| Formula | Symmetry | System | Functional | Remark | Result |
|---|---|---|---|---|---|
| interface of In0.9375Al0.0625As0.9375Sb0.0625 with In0.75Al0.25As0.75Sb0.25 on InAs(001) | - | - | ML-HSE06 + SOC | this method failed a lab check | valence band offset (In0.9375Al0.0625As0.9375Sb0.0625 relative to In0.75Al0.25As0.75Sb0.25) -0.08 eV |
| Na2GeTeO6 | P-31c | (10-10) surface | ML-DFT (r2SCAN) | - | VBM depth below vacuum 6.05 eV |
| Sm(NH2SSe3)3·2H2O | P-1 | (101) surface, from the bulk band edges | ML-hybrid DFT (HSE06) | 4f levels left out | VBM depth below vacuum 5.74 eV |
| (20-1) BaPd2SnAs surface | #12 | - | ML-DFT (r2SCAN) | - | adsorption energy E_ads of H at the r2SCAN level -0.09 eV |
| Mg2SnSiAs4 | I-4 | V on Sn's site | ML-r²SCAN+rVV10 with HSE06 band edges | further charges may be stable | charge-state transition level (+1/0) referenced to the VBM 0.19 eV |
| In2Pd4GaAl | #164 | - | ML-DFT (r2SCAN) | - | G 41.9 GPa |
| MnZrSnO6 | #102 | - | ML-hybrid DFT (HSE06) | - | high-frequency dielectric constant 5.23 |
| Si-Y-Nb-O glass (cation ratio Si:Y:Nb = 76:13:11) | - | - | ML-r²SCAN with HSE06's shift | a learned potential made the glass; this method failed a lab check | estimated optical gap E_opt from Tauc extrapolation 4.93 eV |
| amorphous Si2Y2O7 on Si3Ge | - | - | ML-r²SCAN with hybrid band edges | a learned potential made the glass; this method failed a lab check | electron injection barrier 2.48 eV |
| ML SnSe2 contacted by Ti(0001) | - | - | ML-r²SCAN+rVV10 | - | unrelaxed work of separation W_sep 7.15 J/m2 |
| TiPtGe | #216 | substitutional nitrogen impurity at the germanium site, under the most favorable growth conditions for the defect | ML-r²SCAN with HSE06 band edges | further charges may be stable | midgap formation energy 5.60 eV |
| Al0.3125Ga0.6875P/In0.25Al0.75As0.75P0.25 on GaAs(001) | - | - | ML-HSE06 + SOC | this method failed a lab check | valence band offset (Al0.3125Ga0.6875P relative to In0.25Al0.75As0.75P0.25) -0.03 eV |